Estimated by a model fitted to DFT

According to ML-estimated HSE06 hybrid DFT, the Ga$_\text{As}$-Fe$_\text{B}$ associate in cubic BAs has an E$_b$ (> 0 is attractive) for Fe$_\text{B}^{+}$ + Ga$_\text{As}^{0}$ ⇌ (Fe$_\text{B}$-Ga$_\text{As}$)$^{+}$ of 0.99 eV. According to estimated HSE06 hybrid DFT, the V$_\text{Zr}$-C$_\text{O}$ associate in m-ZrO$_2$ has an E$_b$ (> 0 is attractive) for neutral pair from neutral constituents of 9.08 eV. At the ML-HSE06 hybrid DFT level, vacancy-assisted diffusion of substitutional Fe on Si sites in SiC (P6$_3$mc) (4H, doubly positive) shows a migration barrier of 5.95 eV. At the ML-HSE06 hybrid DFT level, the K$_\text{i}$-Nb$_\text{Si}$ associate in alpha-quartz SiO$_2$ (P3$_2$21) (remark: shallow levels aren't counted) shows a (-/0) charge transition level above the VBM of 7.33 eV. At the ML-estimated HSE06 hybrid DFT level, the N$_\text{O}$-Be$_\text{Ti}$ associate in anatase TiO$_2$ shows an E$_b$ (> 0 is attractive) for Be$_\text{Ti}^{2-}$ + N$_\text{O}^{-}$ ⇌ (Be$_\text{Ti}$-N$_\text{O}$)$^{3-}$ of -0.24 eV. According to ML-estimated HSE06 hybrid DFT, the Br$_\text{O}$-Al$_\text{Si}$ associate in hafnon (HfSiO$_4$) has an E$_b$ (> 0 is attractive) for Al$_\text{Si}^{+}$ + Br$_\text{O}^{2+}$ ⇌ (Al$_\text{Si}$-Br$_\text{O}$)$^{3+}$ of 1.36 eV. According to ML-estimated HSE06 hybrid DFT, Si on O's site next to Zn on Al's site in α-Al2O3 (R-3c) has an E$_b$ (> 0 is attractive) for Si$_\text{O}^{2-}$ + Zn$_\text{Al}^{-}$ ⇌ (Si$_\text{O}$-Zn$_\text{Al}$)$^{3-}$ of -0.25 eV. According to estimated HSE06 hybrid DFT, the Te$_\text{C}$-B$_\text{C}$ associate in diamond (C) has an E$_b$ (> 0 is attractive) for neutral pair from neutral constituents of 5.16 eV. At the surrogate HSE06 hybrid DFT level, the Fe$_\text{i}$-La$_\text{Al}$ associate in wurtzite AlN shows an E$_b$ (> 0 is attractive) for La$_\text{Al}^{0}$ + Fe$_\text{i}^{0}$ + e⁻ ⇌ (La$_\text{Al}$-Fe$_\text{i}$)$^{-}$ of 0.34 eV. At the estimated HSE06 hybrid DFT level, the Na$_\text{Ga}$-Mo$_\text{Ga}$ associate in monoclinic Ga$_2$O$_3$ shows an E$_b$ (> 0 is attractive) for neutral pair from neutral constituents of 4.47 eV. According to ML-HSE06 hybrid DFT, Lu on B's site next to Sc on B's site in h-BN (P63/mmc) has an E$_b$ (> 0 is attractive) for neutral pair from neutral constituents of 0.52 eV. According to ML-estimated HSE06 hybrid DFT, Ge on Hf's site next to N on O's site in HfZrO4 (Pc) (an ordered alloy) has an E$_b$ (> 0 is attractive) for Ge$_\text{Hf}^{0}$ + N$_\text{O}^{-}$ ⇌ (Ge$_\text{Hf}$-N$_\text{O}$)$^{-}$ of 0.52 eV.